Neural-network predictions for known or invented materials (not first-principles results):

[ML-HSE06 hybrid DFT] KN₂SO₂F₅ in P2₁/m, fluorine self-interstitial (remark: further charges may be stable): acceptor ionization energy (0/−1) = 2.5 eV
[ML-r2SCAN meta-GGA] LaWN₂ in Pnma: predicted band gap = 0.0 eV